Surrogate-model predictions

Sn (100)/MoN (10-10) interface
functional: ML-r²SCAN+rVV10
interface separation energy: 1.48 J/m2

Ta2Te3 (20-1)/Zr5Te6 (11-20) interface
functional: ML-r²SCAN+rVV10
interface separation energy: 0.62 J/m2